Values estimated by a neural network for known or invented materials (not first-principles results):

With ML-r2SCAN meta-GGA, we obtain for the (001) surface of AlRhF6 (C2/m) an E_surf of 0.90 J/m^2.